Approximate values from a learned model for known or invented materials (not calculations):

According to ML-r2SCAN with HSE06 band edges, an interstitial H atom (H_i) in O2 Zr1 in Pnma (in the growth that favours it most) (remark: further charges may be stable) has a formation energy at the VBM for charge state -1 of 6.39 eV.
According to ML-r2SCAN with HSE06 band edges, an interstitial H atom (H_i) in Ag1 Sc1 Se2 in P212121 (in the growth that favours it most) (remark: further charges may be stable) has a formation energy at the VBM for charge state -1 of 2.95 eV.
At the ML-r2SCAN+rVV10 with HSE06 band edges level, a Sb-on-Sn substitution (Sb_Sn) in Ba1 S3 Sn1 in Pnma (in the growth that favours it most) (remark: further charges may be stable) shows a formation energy at the VBM for charge state -1 of 1.69 eV.
At the ML-r2SCAN+rVV10 with HSE06 band edges level, Li on Zn's site in CdZn4Te4Se in Imm2 (in the growth that favours it most) (remark: further charges may be stable) shows a formation energy at the VBM for charge state -1 of 0.92 eV.